Output of a DFT surrogate for possibly hypothetical materials

Within ML-r2SCAN+rVV10 with HSE06 band edges, aluminum on the phosphorus site in Ca₃AlP₃ (Cmce) (in the growth limit that most favours this defect) (remark: further charges may be stable) is found to have a formation energy with Fermi level at valence band top (charge -1) of 3.3 eV.

Within ML-r2SCAN with HSE06 band edges, a chromium dopant on a copper site in CuMgVO₄ (Cmcm) (in the growth limit that most favours this defect) (remark: further charges may be stable) is found to have a formation energy with Fermi level at valence band top (charge -1) of 5.2 eV.